Neural-network predictions for possibly hypothetical materials (not calculations)

formula  symmetry  system  method  result
Pt  Fm-3m  dilute Ru solute  ML-r²SCAN  solution energy relative to the elemental solute -0.08 eV
TaF5  Cc  (010) surface plane, from the bulk band edges  ML-r²SCAN  IP 11.10 eV